Y5Ge2As3 [Pm, No. 6]; ML-r²SCAN; formation energy: -1.42 eV/atom
Sb2P3Te9 [P21/c]; ML-r²SCAN; mean lattice thermal conductivity with one isotope of each element at 300 K by the Boltzmann equation in r2SCAN: 0.46 W/(m K)